Machine-learning estimates, not calculations

1. zinc-blende GaAs in F-43m, P–Cd complex (PGa–CdGa): ML-HSE06 (remark: shallow levels aren't counted) (+1/−1) transition level above the valence band 1.12 eV
2. rock-salt MgO, Sn–S complex (SnMg–SO): surrogate HSE06 association energy for S<sub>O</sub> (q = 0) + Sn<sub>Mg</sub> (q = -1) → (S<sub>O</sub>-Sn<sub>Mg</sub>) (q = -1) (> 0 is attractive) 0.52 eV
3. wurtzite ZnO in P63mc, Zr on Zn's site next to a vacancy of O: estimated HSE06 (remark: shallow levels aren't counted) (+4/+2) transition level above the valence band 0.85 eV
4. tetragonal ZrO<sub>2</sub>, In hopping between interstitial positions, charge state +1: estimated r2SCAN migration barrier 1.4 eV